crystal; symmetry; theory; result
Mg4Ag4Pb3; C2/m; ML-DFT (r2SCAN); ε_2^inter(2 eV) 25
monoclinic PbCl₄; P2/c; ML-r2SCAN+rVV10 shifted to the HSE06 gap; optical absorption edge at 1 μm⁻¹ (direct transitions only) 2.9 eV
monoclinic BaMn₃CrGa₃; C2/m; ML-DFT (r2SCAN); ε_2^inter(0.5 eV) 45
LiMg2GaSe4; I-42m; ML-r2SCAN+rVV10 shifted to the HSE06 gap; optical absorption edge at 10 μm⁻¹ (direct transitions only) 4.1 eV
orthorhombic ordered Mg₀.₅Zn₁.₅S; Immm; ML-DFT (r2SCAN); DOS at the Fermi level 0.14 per eV per atom
Ir2Rh4Pt3; C2/m; ML-DFT (r2SCAN); DOS at the Fermi level (SOC included) 1.3 per eV per atom
Ti24Ta2O53; C2; ML-r2SCAN+U; Poisson's ratio 0.35
Hf2AlH4; I4/mcm; ML-DFT (r2SCAN); cohesive energy (E_coh) 4.0 eV atom⁻¹